Rough figures, taken from calculations and perturbed at random

h-boron nitride, Si-for-B substitution paired with a Si-for-B substitution by approximate HSE (remark: Si_B–Si_B(-2) has rearranged away from the named sites) → transition level above valence band (0/-2) 4.63 eV
silicon (Si), C interstitial defect paired with a substitutional P dopant by approximate HSE → transition level above valence band (+1/0) -0.05 eV
o-hafnium oxide (No. 29), Sr-for-Hf substitution paired with a F-for-O substitution by approximate HSE (remark: the host may rearrange around F_O–Sr_Hf(+1)) → transition level above valence band (+1/-1) 1.03 eV
m-zirconia, N-for-O substitution paired with a Hf-for-Zr substitution by approximate HSE → transition level above valence band (+4/+2) 1.48 eV
gallium nitride (GaN), H interstitial defect paired with a Ga vacancy by approximate HSE → transition level above valence band (-1/-2) 1.79 eV
diamond-cubic Ge (Fd-3m), Ga on Ge's site next to S on Ge's site by approximate HSE → transition level above valence band (0/-1) 0.85 eV
magnesium oxide (MgO), Ti-for-Mg substitution by approximate HSE → transition level above valence band (+1/0) 4.68 eV
gallium phosphide (GaP), H interstitial defect paired with a Cd-for-Ga substitution by approximate HSE → transition level above valence band (0/-2) 1.89 eV
beta-silicon nitride, O interstitial defect paired with an Al-for-Si substitution by approximate HSE → transition level above valence band (0/-1) 0.56 eV
4H-silicon carbide, silicon divacancy by approximate HSE (remark: v_Si–v_Si(0) can rearrange into a lower defect; v_Si–v_Si(-1) can rearrange into a lower defect; the host may rearrange around v_Si–v_Si(-1)) → transition level above valence band (0/-1) 1.38 eV